Estimated by a model fitted to DFT

m-HfO₂, Be_Hf-Br_O pair by ML-estimated HSE06 → binding energy Eb ((Be_Hf-Br_O) (q = +1) from Be_Hf (q = 0) + Br_O (q = +1), positive if bound) 2.78 eV